Estimated by a model fitted to DFT

ML-r2SCAN predicts that Si-vacancy-assisted migration of Si-site N in hexagonal silicon carbide (SiC) [P63mc, hexagonal] (4H, triply negative) has a migration barrier of 5.3 eV.
surrogate r2SCAN predicts that As-vacancy-assisted migration of As-site Br in cubic gallium arsenide (GaAs) [F-43m, cubic] (zinc-blende, triply positive) has a migration barrier of 2.39 eV.
surrogate r2SCAN gives interstitial B (B_i) diffusion in orthorhombic disilicon dinitride oxide (Si2N2O) [Cmc21, orthorhombic] (orthorhombic, singly positive) a migration barrier of 1.36 eV.
surrogate r2SCAN gives Ta-vacancy-assisted migration of Ta-site Sr in hexagonal tantalum nitride (TaN) [P-6m2, hexagonal] (WC-type) a migration barrier of 3.99 eV.
ML-predicted r2SCAN predicts that He migration by the interstitial mechanism in ZnTe [F-43m] (zinc-blende, charge 0) has a migration barrier of 0.66 eV.
ML-estimated r2SCAN gives O-vacancy-assisted migration of O-site As in monoclinic gallium oxide (Ga2O3) [C2/m, monoclinic] (β-phase, singly negative) a migration barrier of 3.74 eV.
ML-r2SCAN predicts that H migration by the interstitial mechanism in SiO2 [P3221] (α-quartz, charge +1) has a migration barrier of 0.43 eV.
ML-predicted r2SCAN predicts that interstitial As (As_i) diffusion in cubic calcium fluoride (CaF2) [Fm-3m, cubic] (fluorite-type, singly positive) has a migration barrier of 1.16 eV.
ML-r2SCAN gives I migration by the vacancy mechanism in ZrO2 [P21/c] (monoclinic, on O's site, paired with a vacancy of O, charge +3) a migration barrier of 2.43 eV.
surrogate r2SCAN gives interstitial Sn (Sn_i) diffusion in tetragonal titanium dioxide (TiO2) [P42/mnm, tetragonal] (rutile, doubly positive) a migration barrier of 1.31 eV.
surrogate r2SCAN predicts that interstitial Na (Na_i) diffusion in cubic magnesium oxide (MgO) [Fm-3m, cubic] (rock-salt, singly positive) has a migration barrier of 1.18 eV.
ML-HSE06 gives interstitial P (P_i) diffusion in hexagonal aluminum nitride (AlN) [P63mc, hexagonal] (wurtzite, singly positive) a migration barrier of 1.27 eV.
surrogate r2SCAN gives Zn-vacancy-assisted migration of Zn-site Y in hexagonal zinc oxide (ZnO) [P63mc, hexagonal] (wurtzite, singly negative) a migration barrier of 1.42 eV.
ML-estimated r2SCAN predicts that interstitial Co (Co_i) diffusion in cubic boron nitride (BN) [F-43m, cubic] (zinc-blende, net charge 0) has a migration barrier of 0.88 eV.
ML-r2SCAN gives interstitial Pd (Pd_i) diffusion in cubic gallium phosphide (GaP) [F-43m, cubic] (zinc-blende, net charge 0) a migration barrier of 0.48 eV.
ML-estimated r2SCAN predicts that interstitial Sn (Sn_i) diffusion in cubic YAG (Y3Al5O12) [Ia-3d, cubic] (garnet, doubly positive) has a migration barrier of 1.12 eV.